A fitted model's guesses (not calculations)

Al4Zn9FeCo2N8 (P21/m); ML-r²SCAN; largest local spin moment inside an integration sphere: 2.29 Bohr magnetons
triclinic CuV2F12 (P-1, #2); ML-r2SCAN+U+rVV10; largest local spin moment inside an integration sphere: 0.81 Bohr magnetons
orthorhombic Hg8Cr2ScY (Pmc2_1, #26); ML-r²SCAN; largest local spin moment inside an integration sphere: 3.79 Bohr magnetons
monoclinic ZnVF6 (P2_1/c, #14); ML-r2SCAN+U+rVV10; largest local spin moment inside an integration sphere: 0.76 Bohr magnetons
hexagonal Pb3FeY10 (P6_3/mmc, #194); ML-r²SCAN; largest local spin moment inside an integration sphere: 2.33 Bohr magnetons
trigonal Mo3GdLiO8 (P3m1, #156); ML-r2SCAN+U; largest local spin moment inside an integration sphere: 6.90 Bohr magnetons
monoclinic NbCrBi3 (C2/m, #12); ML-r²SCAN; largest local spin moment inside an integration sphere: 3.14 Bohr magnetons
orthorhombic Mn2Ti4S3N3 (P2_12_12, #18); ML-r²SCAN; largest local spin moment inside an integration sphere: 3.66 Bohr magnetons
tetragonal MgIr2MnTi2O2 (P-4m2, #115); ML-r²SCAN; largest local spin moment inside an integration sphere: 3.69 Bohr magnetons
monoclinic GaScFeO4 (C2/m, #12); ML-r2SCAN+U; largest local spin moment inside an integration sphere: 3.40 Bohr magnetons
orthorhombic MnLi3 (Cmcm, #63); ML-r²SCAN; largest local spin moment inside an integration sphere: 3.74 Bohr magnetons
tetragonal NpScZnO6 (P4_2nm, #102); ML-r²SCAN; largest local spin moment inside an integration sphere: 0.87 Bohr magnetons
orthorhombic TlU2Mg2KCl12 (Cmc2_1, #36); ML-r2SCAN+U+rVV10; largest local spin moment inside an integration sphere: 2.49 Bohr magnetons
SrMnNiO4 (Imma); ML-r2SCAN+U; largest local spin moment inside an integration sphere: 2.52 Bohr magnetons
Y2Ni2O5 (P21/m); ML-r2SCAN+U+rVV10; largest local spin moment inside an integration sphere: 1.62 Bohr magnetons
tetragonal CoCrBaGe2 (I4/mmm, #139); ML-r²SCAN; largest local spin moment inside an integration sphere: 2.92 Bohr magnetons
tetragonal Ni3Sb12Au (P4/mmm, #123); ML-r²SCAN; largest local spin moment inside an integration sphere: 0.44 Bohr magnetons
Co6Ni5Ir (Cmmm); ML-r²SCAN; largest local spin moment inside an integration sphere: 2.10 Bohr magnetons
tetragonal PuCe4O10 (I4/mmm, #139); ML-r2SCAN+U; largest local spin moment inside an integration sphere: 3.64 Bohr magnetons
TiFePt2 (P4/mmm); ML-r²SCAN; largest local spin moment inside an integration sphere: 2.86 Bohr magnetons
tetragonal Nb2RhCo (P4/mmm, #123); ML-r²SCAN; largest local spin moment inside an integration sphere: 1.46 Bohr magnetons
monoclinic CrTlS4 (P2/m, #10); ML-r²SCAN; largest local spin moment inside an integration sphere: 2.65 Bohr magnetons
tetragonal Cu7Pt (I4_1/a, #88); ML-r²SCAN; largest local spin moment inside an integration sphere: 0.32 Bohr magnetons
Pb2MnS3 (Pnma); ML-r²SCAN; largest local spin moment inside an integration sphere: 4.03 Bohr magnetons
triclinic Mn2InO6 (P-1, #2); ML-r2SCAN+U; largest local spin moment inside an integration sphere: 2.59 Bohr magnetons
triclinic MgSb2Mo2O12 (P1, #1); ML-r2SCAN+U; largest local spin moment inside an integration sphere: 0.80 Bohr magnetons
monoclinic MnTlSeO6 (P2_1/m, #11); ML-r2SCAN+U; largest local spin moment inside an integration sphere: 3.12 Bohr magnetons
orthorhombic NiCdSiO4 (Cmcm, #63); ML-r2SCAN+U; largest local spin moment inside an integration sphere: 1.74 Bohr magnetons
monoclinic USrRb2S4 (Cm, #8); ML-r2SCAN+rVV10; largest local spin moment inside an integration sphere: 1.94 Bohr magnetons
triclinic Fe2PrCaGe4 (P1, #1); ML-r²SCAN (remark: 4f moments left out); largest local spin moment inside an integration sphere: 2.41 Bohr magnetons
Sr2MnWO6 (Fm-3m); ML-r2SCAN+U; largest local spin moment inside an integration sphere: 4.22 Bohr magnetons
hexagonal CoMoVTi (P6_3/mmc, #194); ML-r²SCAN; largest local spin moment inside an integration sphere: 0.99 Bohr magnetons